CaHg2O2 in P63/mmc by ML-r2SCAN → estimated logarithmic volume derivative of the minimum direct bandgap 0.28 eV
La₂HfPt₂ in #127 by ML-r2SCAN → interband contribution to ε2 at 2 eV 17.3
Y₃Mg₂C in #65 by ML-r2SCAN → width of the photon-energy range with hyperbolic dispersion 0.000 eV
Li₂RuCl₆ in #148 by ML-r2SCAN+rVV10 → spacing between the uppermost valence band and the next one of like spin 0.555 eV
LaScTa₂Rh in #6 by ML-r2SCAN → reflectance at 450 nm 54.0 %
LaCdSbO in P4/nmm by ML-r2SCAN → maximum ωLO(Γ) 453 cm^-1
PtCu₅Au₆ in #71 by ML-r2SCAN → solar absorptance αs (opaque) 26.2 %
Sn₃TiO₂(AsO₄)₄ in #8, neutral oxygen vacancy by ML-r2SCAN → net moment change per monovacancy (ΔM_vac) 0.000 μ_B
BiNiO₃ in #5, at 300 kelvin by ML-r2SCAN+U → median mean free path (MFP) of heat-conducting phonons 48 nm
Mg5Al3 in P63/mcm by ML-r2SCAN → ρ 2.03 g cm⁻³
Ba₉Ca₈La₇Mg₃Sc₂₁ in #166 by ML-r2SCAN → interband contribution to ε2 at 2 eV 14.0
TaTi2Al2TcC2 in Pmmm by ML-r2SCAN → product of resistivity and mean free path 19.7 ×10⁻¹⁶ Ω m²